{"compound": "monoclinic Ca16CsMo7O32", "space_group": "Cm", "method": "ML-DFT (r2SCAN)", "atomisation energy per atom [eV atom⁻¹]": 5.7}
{"compound": "triclinic Cd5Ga10Si5As6P14", "space_group": "P1", "method": "ML-DFT (r2SCAN)", "atomisation energy per atom [eV atom⁻¹]": 3.4}
{"compound": "hexagonal K2NaAu3(CN)6", "space_group": "P6_3/mmc", "method": "ML-DFT (r2SCAN)", "atomisation energy per atom [eV atom⁻¹]": 5.0}
{"compound": "monoclinic V3As5", "space_group": "Cm", "method": "ML-DFT (r2SCAN)", "atomisation energy per atom [eV atom⁻¹]": 4.0}
{"compound": "Sc4Sb3S", "space_group": "R-3m", "method": "ML-r2SCAN+rVV10", "atomisation energy per atom [eV atom⁻¹]": 4.9}
{"compound": "ReSe2O9Cl", "space_group": "P422", "method": "ML-r2SCAN+rVV10", "atomisation energy per atom [eV atom⁻¹]": 4.0}
{"compound": "Mg9Tl10Sn6Cl40", "space_group": "P1", "method": "ML-r2SCAN+rVV10", "atomisation energy per atom [eV atom⁻¹]": 3.3}
{"compound": "tetragonal NaSrNb2O6F", "space_group": "I-4m2", "method": "ML-DFT (r2SCAN)", "atomisation energy per atom [eV atom⁻¹]": 6.1}